Rough figures, taken from calculations and perturbed at random.

Note on a (101̄3) grain boundary in ruthenium doped interstitially with sulfur at position 1: segregation energy per defect with approximate r²SCAN (Ansatz, on a learned potential's structure, coarse mesh) is about -0.90 eV.
Here the segregation energy per defect for the (100) twist grain boundary (Σ5) of W decorated with N in interstitial void no. 2 is given by approximate r²SCAN (Ansatz, on a learned potential's structure, grain ang: 16, mesh ang: 32, relaxed ang: 10) as -3.8 eV.
In the case of the Co Σ11(113) GB with C segregated to interstitial site 1 in a 2× supercell, the segregation energy per defect from approximate r²SCAN (Ansatz, mesh ang: 32) is -1.05 eV.
Approximate r²SCAN (Ansatz, relaxing) | a (101̄3) grain boundary in ruthenium where C occupies void 2 and S replaces the host atom at the compressed site | segregation energy per defect | -0.64 eV
At the approximate r²SCAN level, the segregation energy per defect for a (101̄3) grain boundary in Ru with S substituted at the small-volume site is about -0.98 eV.
We consider a Σ17(223) grain boundary in Cu with O in hole 1, for which the approximate r²SCAN segregation energy per defect is -1.4 eV.
The segregation energy per defect for a (21-30) grain boundary in Ru with O in hole 1, according to approximate r²SCAN (Ansatz, on a learned potential's structure, mesh ang: 32), is -2.4 eV.
Note on a Ru (202̄3) grain boundary with C at interstitial site 3, substitutional S at the loose site and a vacancy at the tight site: segregation energy per defect with approximate r²SCAN (Ansatz, on a learned potential's structure, coarse mesh, grain ang: 14, relaxed ang: 10) is -1.6 eV.
Using approximate r²SCAN (VASP, cutoff ev: 450, mesh ang: 32), we find that the segregation energy per defect for a Σ27(115) grain boundary in Co with O at interstitial site 1 is about -0.72 eV.
For a Σ9(114) grain boundary in Mo with O in hole 1 and O in hole 3, the segregation energy per defect at the approximate r²SCAN (VASP, on a learned potential's structure, cutoff ev: 450, mesh ang: 32, semicore: True) level of theory is -2.37 eV.
